Approximate values: calculated results with some random noise added.

Estimated E(Si site, 2nd atomic layer of Si) − E(main interface site) for an interfacial N_Ge or N_Si defect in the Ge/Si(110) heterostructure (1.59 x 10^14 cm^-2) (remark: another sort of site lies lower) (approximate HSE06): 0.1 eV.
Within approximate r2SCAN, the relative energy (Ga site in bulk-like GaAs vs. main interface site) for Zn in place of Ga or In at the interface of In0.25Ga0.75As on GaAs(001) (1.56×10¹⁴ per cm²) comes to about 0.16 eV.
The value we adopt for the approximate HSE06 relative energy (N site in bulk-like AlN vs. main interface site) of Bi incorporated on the N sublattice at the AlN-on-GaN(0001) interface (2.85 x 10^14 cm^-2) is about 1.87 eV.
For Sb substituting for Ge or Si at the Si/Si0.75Ge0.25(001) interface (1.66 x 10^14 cm^-2) (remark: the alloy is an ordered stand-in), we find the approximate r2SCAN E_rel (replacing Si, Si0.75Ge0.25 atomic layer 3, ref. main interface site) to be 0.0 eV.
When Se replacing As or P at the interface of In0.5Al0.5As grown on InP(001) (1.43 x 10^14 cm^-2) is treated with approximate r2SCAN, the substitutional impurity energy on the phosphorus site in the sixth atomic plane of InP, referenced to the principal interface site is about 0.0 eV.
The table lists the approximate r2SCAN E(P site, 2nd InP atomic layer) − E(main interface site) for S replacing As or P at the interface of In0.5Al0.5As grown on InP(001) (1.43 x 10^14 cm^-2) as about 0.01 eV.
The relative energy (Ge site in the 7th atomic layer of Ge vs. main interface site) for Sn in place of Ge at the interface of GaAs on Ge(001) (1.55×10¹⁴ per cm²), according to approximate r2SCAN, is 0.24 eV.
According to approximate HSE06, the interstitial site energy in the bulk-like region of Ge, referenced to the main interfacial site for the Cl interstitial at the interface between the Ge layer and the underlying Si0.25Ge0.75(001) (1.59 x 10^14 cm^-2) (remark: another sort of site lies lower; the alloy is an ordered stand-in) equals 0.19 eV.
As for Zn replacing Al or In at the interface of In0.5Al0.5As grown on InP(001) (1.43 x 10^14 cm^-2), the total energy with the impurity replacing In in the first atomic layer of InP minus that with it at the main interface site with approximate HSE06 comes out at about 0.08 eV.
Applied to substitutional Se on Ge or Si sites at the Si0.5Ge0.5/Ge(001) interface (1.55 x 10^14 cm^-2) (remark: the alloy is an ordered stand-in), approximate r2SCAN gives the energy of the substitutional solute in the first atomic layer on the Ge side, relative to the primary interface site as about 0.16 eV.
When an interfacial C_Ge or C_Si defect in the Ge/Si(001) heterostructure (1.69 x 10^14 cm^-2) is treated with approximate r2SCAN, the energy of the substitutional solute in the first atomic layer on the Ge side, relative to the primary interface site is about 0.13 eV.
Evaluating the total energy with the impurity replacing As in the first atomic layer of GaAs minus that with it at the main interface site for P incorporated on the As sublattice at the AlAs-on-GaAs(001) interface (1.56 x 10^14 cm^-2) with approximate HSE06 gives about 0.1 eV.
For S incorporated on the As sublattice at the In0.25Ga0.75As-on-GaAs(001) interface (1.56 x 10^14 cm^-2), the approximate r2SCAN relative energy (As site in bulk-like In0.25Ga0.75As vs. main interface site) is -0.05 eV.
For reference, the approximate HSE06 relative energy (P site in bulk-like InP vs. main interface site) for C in place of As or P at the interface of In0.5Ga0.5As on InP(001) (1.43×10¹⁴ per cm²) is about 0.28 eV.
The value we adopt for the approximate HSE06 relative energy (Al site in bulk-like In0.5Al0.5P vs. main interface site) of scandium incorporated on aluminum, gallium or indium sites at the interface between In0.5Al0.5P and the In0.5Ga0.5P(001) substrate (1.55 x 10^14 cm^-2) is about 0.05 eV.
